Estimates from a network trained on simulations (not first-principles results):

Compound & Symmetry & Theory & Result \\
\hline
AuYSe2 & P1, #1 & ML-r²SCAN and r²SCAN+rVV10 & electronic part of the relative permittivity (εel) 8.4 \\
Cr2Mg2Sb3AsO14 & P-1, #2 & ML-r²SCAN+U and PBEsol+U & electronic part of the relative permittivity (εel) 5.01 \\
HfCrBaO6 & P-421m, #113 & ML-HSE06 & electronic part of the relative permittivity (εel) 3.77 \\
NaAlSiTe4 & I-4 & ML-r²SCAN and r²SCAN+rVV10 & electronic part of the relative permittivity (εel) 6.35 \\
Nb4Ra5O15 & P-3m1, #164 & ML-r²SCAN & r2SCAN-calculated ε_inf 4.65 \\
K2Te3 & Cmc21, #36 & ML-r²SCAN & r2SCAN-calculated ε_inf 9.3 \\
IrCu2Ba2F12 & R3m, #160 & ML-r²SCAN+U and HSE06 & electronic part of the relative permittivity (εel) 2.66 \\
La4Si2O7Se3 & I41/amd, #141 & ML-r²SCAN & electronic part of the relative permittivity (εel) 5.21 \\
Co5Ho3Gd2O10 & P1, #1 & ML-r²SCAN & electronic part of the relative permittivity (εel) 6.60 \\
ZnAg2GeTe2Se2 & C2, #5 & ML-r²SCAN & electronic part of the relative permittivity (εel) 10.6 \\
NbCsO3 & Cmcm, #63 & ML-HSE06 & electronic part of the relative permittivity (εel) 2.88 \\
Rb4AsP3Se12 & P1, #1 & ML-r²SCAN & r2SCAN-calculated ε_inf 5.11 \\